Estimates from a network trained on simulations for real and hypothetical materials

1. TiAl(101) on Hf-ended HfB2(0001) (aluminium diboride structure): ML-r2SCAN+rVV10 (remark: this method failed a lab check) ideal work of separation (W_sep) 4.11 J m⁻²
2. C2/m Ni3Sn4(001) on R-3m RbPrSe2(10-14): ML-r2SCAN+rVV10 with HSE06 band edges (remark: this method failed a lab check; 4f levels left out) Schottky barrier to the conduction band 0.84 eV
3. C₁₈H₂₄N₂O₁₀S₂ (space group No. 2): ML-r2SCAN+rVV10 predicted energy gap 3.05 eV
4. BrGaN₂Zr (space group No. 143): ML-hybrid DFT (HSE06) predicted energy gap 2.76 eV
5. a-SiZrOxNy (Si:Zr = 78:22, O:N = 35:65): ML-r2SCAN with HSE06's shift (remark: a learned potential made the glass; this method failed a lab check) predicted Tauc gap energy E_T 3.61 eV
6. In₀.₅Ga₀.₅As/AlAs₀.₇₅Sb₀.₂₅ heterojunction, pseudomorphic on InP(110): ML-HSE06 with spin–orbit coupling (remark: this method failed a lab check) CBO (second layer − the first layer) 0.81 eV
7. MgSb2 (space group C2/m): ML-r2SCAN+rVV10 Drude plasma frequency 5.09 eV
8. tungsten titanium boride (WTiB₄) (space group No. 191): ML-r2SCAN+rVV10 G 241 GPa
9. intermetallic YSc₃Zn₄ (space group No. 53): ML-DFT (r2SCAN) ΔE_f -0.37 eV atom⁻¹
10. O₄Rb₂Zr (space group No. 15): ML-DFT (r2SCAN) ΔE_f -2.30 eV atom⁻¹
11. PbSc2Te4 (space group I41/amd): ML-r2SCAN+rVV10 effective mass of electrons 0.49 mₑ
12. TiSb₂ on GaN(0001): ML-r2SCAN with HSE06 band edges (remark: this method failed a lab check) Schottky barrier to the conduction band 0.46 eV
13. intermetallic Nb₂TcOs (space group No. 225): ML-revTPSS ΔE_f -0.28 eV atom⁻¹
14. spinel trinickel tetraselenide: ML-DFT (r2SCAN) B_0 91 GPa
15. orthorhombic Sc₂Se₃(001) covered by cubic Cs₂SnCl₆(110): ML-r2SCAN+rVV10 with HSE06 band edges VBO (film − the substrate) -3.33 eV
16. LiFeP2O7 (space group C2), at 300 K: ML-r2SCAN+U κ_L (isotopically pure) 2.45 W/mK